# Machine-learning estimates (not calculations)

| crystal | symmetry | method | ratio of absorption cross-section to particle volume for a small sphere suspended in water at wavelengths of 700 to 1350 nm [μm²/μm³] |
|---|---|---|---|
| Ag8Sn8Pd9Au3 | Pm | ML-r²SCAN | 3.8 |